| Crystal | Theory | Remark | Predicted Tauc optical gap [eV] |
|---|---|---|---|
| amorphous titanium boron silicon oxide (Ti0.49B0.31Si0.2O1.845) | ML-r²SCAN with HSE06's shift | a learned potential made the glass; this method failed a lab check | 4.4 |
| amorphous Te-Sb-S (34 at.% Sb and 31 at.% S, balance Te) | ML-r²SCAN with HSE06's shift | a learned potential made the glass; this method failed a lab check | 0.9 |
| amorphous silicon calcium zinc oxide (Si0.6Ca0.22Zn0.18O1.6) | ML-r²SCAN with HSE06's shift | a learned potential made the glass; this method failed a lab check | 5.3 |
| amorphous aluminum zirconium hafnium oxide (Al0.52Zr0.26Hf0.22O1.74) | ML-r²SCAN with HSE06's shift | a learned potential made the glass; this method failed a lab check | 5.5 |
| amorphous As42In30Se28 | ML-r²SCAN with HSE06's shift | a learned potential made the glass; this method failed a lab check | 0.8 |
| amorphous hafnium boron oxide (Hf0.74B0.26O1.87) | ML-r²SCAN with HSE06's shift | a learned potential made the glass; this method failed a lab check | 5.6 |
| amorphous zinc silicon phosphorus germanium oxide (Zn0.69Si0.13P0.11Ge0.07O1.365) | ML-r²SCAN with HSE06's shift | a learned potential made the glass; this method failed a lab check | 3.5 |
| amorphous Te-Sb-Ge (33 at.% Sb and 16 at.% Ge, balance Te) | ML-r²SCAN with HSE06's shift | a learned potential made the glass; this method failed a lab check | 0.5 |